These calculated values have been blurred a little, so none is exact

[approximate HSE06] HfZrO4 (space group Pc), N on O's site next to Ta on Hf's site, an ordered alloy: transition level above valence band (+4/+3) = 1.12 eV
[approximate HSE06] wurtzite AlN (space group P63mc), Li on Al's site next to Zn on Al's site: transition level above valence band (-2/-3) = 2.45 eV